Please note that all values here are machine-learned estimates of the indicated method's results, not actual calculations or measurements. Some random noise has been added.

The surrogate HSE06 value of the binding energy (neutral pair relative to its separate neutral parts, positive if bound) for one F atom in place of a host Ge atom paired with a single Mg atom replacing Ge at nearest-neighbour distance in Ge is 2.54 eV.
Property: association energy (energy released on pairing, with all species neutral); system: SrTiO3 with a vacancy left by a missing O atom sitting right next to one Li atom in place of a host Sr atom; surrogate HSE06 value: about 3.0 eV.
Entry for a single F interstitial at the interface that SiGe(110) forms with TaB2 (AlB2 type) (remark: an idealized interface): surrogate r2SCAN dopant segregation energy (best interface site relative to the semiconductor interior, negative if the interface is preferred) = -0.81 eV.
The entry for interstitial Li in the first coordination shell of one N atom in an interstitial position in SiGe, ordered as zinc blende (the real alloy is random) records the surrogate HSE06 binding energy (neutral pair relative to its separate neutral parts, positive if bound) as 1.75 eV.
The short answer is that the surrogate r2SCAN relaxed separation work (lower of the values for leaving the impurity on the film or on the substrate) for TiN(001) on Mo-ended A15-type Mo3Si(110) with F at 8.9 atoms per nm² trapped beneath the film (remark: not checked against measurements) is 0.8 J/m².
For the pair binding energy (neutral charge states, negative if unbound) for the 1NN complex of B on the Mg sublattice with substitutional Au on the Mg site in rock-salt MgO, the surrogate HSE06 value is 5.19 eV.
Within surrogate HSE06, the neutral-pair binding energy for the Zr_i defect and the Pd interstitial on neighbouring sites in Ge (Fd-3m) comes to 1.1 eV.
Next is In substituting for Si at the interface of Zn on Si(110) (remark: an idealized interface), where surrogate r2SCAN puts the solute segregation energy (energy with the dopant at its preferred interface site less that with it in the semiconductor) at -1.7 eV.
The surrogate HSE06 data give the binding energy (energy released when two neutral defects form a neutral pair) for an extra H atom between lattice sites as a nearest neighbour of a single Zn interstitial in Si (Fd-3m) as 1.1 eV.
